compound, symmetry, system, theory, remark, result
amorphous Nb22.4Bi8.7O68.9, -, -, ML-r2SCAN+rVV10, a learned potential made the glass, formation energy E_f -2.54 eV/atom
Gd4Ti3O12, R-3, "Gd_Ti + Ti_Gd antisite pair, charge: 0", ML-r2SCAN, -, ΔE for site exchange of a nearby atom pair 2.17 eV